# ML estimates

[an ML model of a dielectric-dependent hybrid with spin–orbit coupling] KTaO3–Sr0.5Pb0.5Sn0.75Ti0.25O3 heterointerface, (001) orientation, at the in-plane lattice constant of BaTiO3 (remark: this method failed a lab check): conduction band offset ΔEc (positive if lower in the first layer) = 1.0 eV
[an ML model of a dielectric-dependent hybrid with spin–orbit coupling] PbHfO3–SrHf0.75Sn0.25O3 heterointerface, (001) orientation, at the in-plane lattice constant of PrScO3 (remark: this method failed a lab check): conduction band offset ΔEc (positive if lower in the first layer) = 1.9 eV